Estimated by a model fitted to DFT

{"compound": "CrSb (10-10)/CdGeAs2 (110) interface", "method": "ML-r2SCAN+rVV10", "remark": "this method failed a lab check: work of separation", "interfacial work of separation [J m-2]": 1.3}